Machine-learning estimates, not calculations

- CaCu5-type YCo5 (10-10) grown on rhombohedral CdCN2 (11-20): estimated r2SCAN+rVV10 (remark: this method failed a lab check: work of separation) work of separation 1.7 J/m^2
- Pm-3m Sr3SnO(100) on I4/mmm In(001): estimated r2SCAN+rVV10 work of separation 1.2 J/m^2
- Fm-3m NdTe(100) on I-4 BPO4(100): estimated r2SCAN+rVV10 (remark: this method failed a lab check: work of separation) work of separation 0.6 J/m^2
- α-Pt2Si (112) grown on bcc Cr (100): estimated r2SCAN+rVV10 work of separation 3.5 J/m^2
- hexagonal AuSn (10-10) grown on rhombohedral Bi2Se3 (0001): estimated r2SCAN+rVV10 (remark: this method failed a lab check: work of separation) work of separation 0.4 J/m^2
- tetragonal TiAl (001) grown on orthorhombic Co2Si (100): estimated r2SCAN+rVV10 work of separation 5.5 J/m^2
- P4/mbm Hf3Si2(100) on Fm-3m Rb2O(110): estimated r2SCAN+rVV10 (remark: this method failed a lab check: work of separation) work of separation 2.1 J/m^2
- cubic ZrC (100) grown on β-Mn-type Mo3Al2C (110): estimated r2SCAN+rVV10 work of separation 3.1 J/m^2